A fitted model's guesses for known or invented materials:

Cd2Ba2As2O (space group I4/mmm) (temp. 300 K) was studied in ML-r2SCAN+rVV10, where its median speed of heat-carrying phonons equals 2.00 km/s.
Within ML-r2SCAN+rVV10, Y3Li4SbS8 (space group P-1) (temp. 300 K) is found to have a median speed of heat-carrying phonons of 2.71 km/s.